Output of a DFT surrogate for materials that may not exist (not simulated directly):

With ML-r²SCAN+U, we obtain for Sr6Cd4O13 [#12] an effective mass (holes) of 2.38 m0.
Calculations on ordered CdTe0.8S0.2 [#146] (carriers: both) with ML-HSE06 with spin-orbit coupling where it matters, averaged at 300 K, over all directions yield an average hole effective mass (HSE06) of 0.59 m0.
Calculations on Nb2SeSBr2 [#44] with ML-r²SCAN yield an effective mass (holes) of 5.1 m0.
With ML-r²SCAN+U+rVV10, we obtain for Gd6PuO12 [#148] an effective mass (holes) of 10.2 m0.
With ML-r²SCAN, we obtain for Ba9Ca6Ce5Pu10O45 [#164] an effective mass (holes) of 12.5 m0.
Calculations on Bi4Ti3O12 [Aea2] with ML-r²SCAN+rVV10 yield an effective mass (holes) of 3.24 m0.
With ML-r²SCAN+rVV10, we obtain for Cs2KHgCl5 [#36] an effective mass (holes) of 4.8 m0.
With ML-r²SCAN+U, we obtain for Cu3Mg2SbO6 [P63] an effective mass (holes) of 4.8 m0.
With ML-r²SCAN, we obtain for Rb2Si10O21 [#2] an effective mass (holes) of 11.9 m0.
With ML-r²SCAN, we obtain for In3Ag12SnI22F [#8] an effective mass (holes) of 1.88 m0.
Calculations on ordered Sn0.5Ge0.5Cl2 [#12] with ML-r²SCAN+rVV10 yield an effective mass (holes) of 1.40 m0.
Calculations on K3Na3CdS2O2 [#155] with ML-r²SCAN+rVV10 yield an effective mass (holes) of 4.6 m0.
With ML-r²SCAN+rVV10, we obtain for PtFe2O5 [#15] an effective mass (holes) of 2.44 m0.
Calculations on NaLaNb4O12 [#139] with ML-r²SCAN yield an effective mass (holes) of 2.97 m0.
Calculations on Ra2SbI [#166] with ML-r²SCAN+rVV10 yield an effective mass (holes) of 3.15 m0.
Calculations on ZnGaAlSiN4 [Pc] with ML-r²SCAN+rVV10 yield an effective mass (holes) of 1.57 m0.